# ML estimates for known or invented materials (not calculations)

Calculations on a tetragonal Ir4Cr6Al5Se12S8(110) slab (space group P4/mmm, tetragonal) with ML-r²SCAN yield an E_surf of 0.8 J m⁻². With ML-r²SCAN, we obtain for monoclinic Ba2BiNbO6 (barium bismuth niobium oxide) (space group C2/m, monoclinic) (remark: without LO-TO splitting) a maximum zone-center phonon frequency (no LO-TO splitting) of 749 1/cm. With ML-r²SCAN, we obtain for a crystalline MoOs electrode on ZrO2 (remark: a learned potential made the glass) a work of separation W_sep without relaxation of 2.9 J m⁻². Calculations on a Bi2Se3 (0001)/XeIF7 (001) stack with ML-r²SCAN+rVV10 with HSE06 band edges yield a VBM of Bi2Se3 relative to XeIF7 of 4.0 eV.